Surrogate-model predictions

- ferroelectric orthorhombic HfO2, P_Hf substitution paired with a Na_i interstitial: ML-estimated HSE06 pair binding energy for a Fermi level at the host's own trapped hole's level 0.51 eV
- wurtzite AlN, interstitial C atom paired with substitutional Ca on the Al site at nearest-neighbour distance: ML-predicted HSE06 complex binding energy for total charge -2 0.12 eV
- beta-Ga2O3 (C2/m), Nb on Ga's site next to Zr on Ga's site: ML-estimated HSE06 binding energy when E_F lies at the conduction band's bottom 0.15 eV
- wurtzite ZnO (P63mc), Nb_Zn-V_Zn pair: ML-HSE06 complex binding energy for total charge +1 3.26 eV
- zinc-blende GaP (F-43m), substitutional B on the Ga sublattice next to an extra, interstitial Na atom: ML-estimated HSE06 binding energy (positive if they attract) (between neutral defects) -0.02 eV
- 3C-SiC, Cl_Si-N_C pair: estimated HSE06 binding energy of the neutral pair 1.98 eV
- beta-Si3N4 (P63/m), complex of a Cr_i interstitial and a Mn_i interstitial: estimated HSE06 reaction energy gain for Cr_i(-1) + Mn_i(-1) → Cr_i–Mn_i(-2) 0.81 eV
- cubic Sc2O3, N on O's site next to Ti on Sc's site: ML-predicted HSE06 binding energy (positive if they attract) (between neutral defects) 2.67 eV
- hafnon, HfSiO4, Ti on the Si sublattice as a nearest neighbour of interstitial C: estimated HSE06 energy lowering upon pairing, Ti_Si(0) + C_i(+2) → Ti_Si–C_i(+2) 0.76 eV
- zinc-blende ZnSe, P_Zn-V_Se pair: estimated HSE06 binding energy (positive if they attract) (Fermi level at mid-gap) 0.56 eV
- silicon, C interstitial paired with a Fe interstitial: surrogate HSE06 binding energy (positive if they attract) (C_i(0) + Fe_i(0) → C_i–Fe_i(0)) 1.5 eV
- anatase TiO2, Al_Ti-Cl_i pair: ML-estimated HSE06 binding energy (positive if they attract) (Fermi level at the host's own trapped hole's level) 0.44 eV
- hexagonal La2O3, Br_O-V_La pair: ML-HSE06 energy released by the reaction Br_O(-1) + v_La(-3) → Br_O–v_La(-4) 0.99 eV
- wurtzite GaN, first-neighbour pair formed by interstitial Mn and the Ti_Ga substitutional defect: estimated HSE06 binding energy of the pair in charge state +4 -1.37 eV
- rutile GeO2, In at a site normally held by Ge and the Cu-on-Ge substitution on neighbouring sites: ML-predicted HSE06 binding energy (positive if they attract) (Cu_Ge(0) + In_Ge(0) → Cu_Ge–In_Ge(0)) 0.78 eV
- monoclinic ZrO2, Be on Zr's site next to Ta on Zr's site: ML-HSE06 pair binding energy (Be_Zr(0) + Ta_Zr(+1) → Be_Zr–Ta_Zr(+1)) 0.25 eV
- zinc-blende BAs, nearest-neighbor pair of a Ti_B substitution and Sn in place of one B atom: ML-predicted HSE06 complex binding energy for total charge +1 0.01 eV
- rhombohedral LaAlO3, molybdenum in place of one aluminum atom next to scandium on the aluminum site: estimated HSE06 binding energy of the neutral pair 0.1 eV
- bixbyite In2O3, interstitial beryllium paired with an O_i interstitial: ML-HSE06 E_B (neutral) 2.72 eV
- InGaZnO4 (P2/m), nearest-neighbour pair of the In vacancy and substitutional Ta on the Ga site, an ordered alloy: ML-HSE06 binding energy with pair and constituents neutral 4.88 eV
- zinc-blende GaSb (F-43m), Sc on Ga's site next to interstitial Mn: ML-predicted HSE06 binding energy of the neutral pair 0.22 eV
- zinc-blende SiGe, one As atom in place of a host Si atom as a nearest neighbour of Co substituting for Ge, an ordered alloy: ML-predicted HSE06 binding energy with pair and constituents neutral 1.21 eV
- alpha-Al2O3, one As atom in place of a host O atom and one Li atom in place of a host Al atom side by side: surrogate HSE06 binding energy of the complex formed via As_O(+3) + Li_Al(-2) → As_O–Li_Al(+1) 3.95 eV
- C (Fd-3m), interstitial Mn next to interstitial O: ML-estimated HSE06 binding energy of the neutral pair 3.35 eV